Surrogate-model predictions

Crystal	Symmetry	Case	Functional	Remark	Result
hexagonal tungsten disulfide	P6₃/mmc, no. 194	As diffusing interstitially, bulk 2H, charge state +1	surrogate r2SCAN meta-GGA	-	migration barrier 1.18 eV
silicon	-	substitutional Sb dopant paired with a substitutional Ag dopant	surrogate HSE06 hybrid DFT	shallow levels aren't counted	(0/-) defect level above the top of the valence band 0.79 eV
C-type yttrium oxide	-	W-for-Y substitution paired with a F-for-O substitution	estimated HSE06 hybrid DFT	shallow levels aren't counted	(3+/2+) defect level above the top of the valence band 2.69 eV
zinc-blende SiGe	F4̄3m, no. 216	N-for-Ge substitution paired with a B-for-Ge substitution, an ordered alloy	ML-HSE06 hybrid DFT	-	binding energy (B_{Ge}⁻ + N_{Ge}⁰ ⇌ (B_{Ge}-N_{Ge})⁻, > 0 is attractive) -0.02 eV
2H-molybdenum disulfide	P6₃/mmc, no. 194	H interstitial paired with a Ga-for-Mo substitution	ML-estimated HSE06 hybrid DFT	-	binding energy (Ga_{Mo}²⁻ + Hᵢ⁰ ⇌ (Ga_{Mo}-Hᵢ)²⁻, > 0 is attractive) 1.45 eV
quartz (silica)	P3₂21, no. 154	interstitial O paired with an Al-for-Si substitution	estimated HSE06 hybrid DFT	shallow levels aren't counted	(2+/+) defect level above the top of the valence band 0.24 eV
cubic cobalt disilicide	Fm3̄m, no. 225	V_{Si}-mediated Ga_{Si} diffusion, fluorite-type	ML-estimated r2SCAN meta-GGA	-	migration barrier 2.06 eV
monoclinic zirconia	P2₁/c, no. 14	Ti-for-Zr substitution paired with a Sn-for-Zr substitution	ML-estimated HSE06 hybrid DFT	-	binding energy (Sn_{Zr}⁰ + Ti_{Zr}⁻ ⇌ (Sn_{Zr}-Ti_{Zr})⁻, > 0 is attractive) 0.05 eV